Estimates, from a fitted model

Columns: ML-estimated longitudinal sound speed [km/s]; ML-estimated highest phonon frequency [cm^-1]; ML-estimated Debye temperature [K]; ML-estimated Youngs modulus [GPa]
BaC3Ge2 = 4.97 1147 292 102
ZrCoAs = 5.9 299 440 237
Li2.25TaAg0.75Se4 = 2.54 375 153 20.2
gadolinium monoxide = 5.1 293 366 203
cubic Cd3Cr2(SiO4)3 (Ia-3d) = 6.9 961 533 188
orthorhombic Ca1.2La1.8Ga8 (Immm) = 4.35 239 305 97
Si2Pd5P3 (Pbca) = 5.2 485 266 128
cubic S2Si0.44Sn0.55Bi0.005Sb0.005 (Fm-3m) = 3.58 542 222 33.3
Al0.72Ga0.28As = 5.5 375 371 107
Al2Mn2.76Rh0.24Si3 = 7.2 460 578 225